Surrogate-model predictions

At the ML-HSE06 level, a pair made of an interstitial nitrogen atom and a gallium-for-silicon substitution (N_i–Ga_Si) in zinc blende SiGe (compositionally ordered alloy) shows a binding energy (E_F at the CBM, positive if bound) of -0.37 eV.